ML-HSE06+D3 predicts that monoclinic Ba$_{3}$Zn$_{7}$(OH)$_{10}$Cl$_{10}$ [P2$_{1}$/m] has a predicted band gap of 5.5 eV. ML-r2SCAN+rVV10 predicts that monoclinic La$_{6}$Ta$_{5}$Se [C2/m] has a plasma frequency of 2.4 eV. ML-r2SCAN+rVV10 with HSE06 band edges gives TaN(10-11) [P-62m]/AuI(001) [P4$_{2}$/ncm] (remark: this method failed a lab check) an n-type Schottky barrier height of 1.4 eV. ML-r2SCAN+rVV10 predicts that tetragonal FrAg$_{2}$Sn$_{2}$BrCl$_{8}$ [I4/mcm] has a m$_{e}$* of 0.7 m_0. ML-r2SCAN, quasi-harmonic to first order predicts that hexagonal CaMoN$_{2}$ [P6$_{3}$/mmc] has a r2SCAN-calculated average linear thermal expansivity at T = 300 K of 6 ppm/K. ML-r2SCAN+rVV10 predicts that the perovskite PrScO$_{3}$(013) surface (remark: 4f levels left out) has a valence band maximum below the vacuum level of 6.1 eV. ML-DFT (r2SCAN) gives monoclinic Li$_{6}$InN$_{3}$ [C2/m] a compression modulus of 77 GPa. ML-r2SCAN+rVV10 gives Co(0001) on MgO(001) (rock salt structure) (remark: this method failed a lab check) an ideal work of separation of 0.9 J/m2. ML-DFT (r2SCAN) gives rhombohedral La$_{3}$Cu$_{4}$Sn$_{2}$Pt$_{3}$ [R-3m] a predicted band gap of 0.0 eV. ML-DFT (r2SCAN) gives the (111) surface of Mn4Ga3Mo2Ir2W [Pmm2] a work function of 4.3 eV. ML-r2SCAN+rVV10 with HSE06 band edges predicts that a missing As atom (V$_{As}$) in rhombohedral Rb$_{3}$Ag$_{3}$As$_{2}$ [R-3m] (remark: further charges may be stable) has a (0/+1) thermodynamic transition level above the valence band edge of 1.6 eV. ML-r2SCAN+rVV10 gives amorphous Ta$_{0.4}$Nb$_{0.25}$Al$_{0.2}$Ge$_{0.15}$O$_{2.225}$ (remark: a learned potential made the glass) a modulus of elasticity of 82 GPa.